According to ML-r²SCAN, the (11-20) surface plane of cadmium zinc sulfide Cd4ZnS5 (space group R3m) (from the bulk band edges) has an ionization potential of 6.19 eV. At the ML-r2SCAN+rVV10 level, a neutral Si vacancy in CuSi2Te3 (space group P-3m1) (Si-rich) shows a formation energy of -0.19 eV.